Estimated by a model fitted to DFT

Q: What does ML-predicted r2SCAN+rVV10 give for BaAg2(011) (Imma) on a Nb3B2(100) (P4/mbm) substrate?
A: The work of separation is 2.03 J/m².

Task: estimate the ML-predicted r2SCAN+rVV10 result for W(111) (Pm-3n) on a Pd3S(001) (Cmcm) substrate.
Answer: work of separation 4.66 J/m²